Surrogate-model predictions

{"formula": "monoclinic HfO2", "case": "F on O's site next to La on Hf's site", "xc": "ML-HSE06", "remark": "shallow levels aren't counted", "position of the +2/+1 level above the VBM [eV]": 0.2}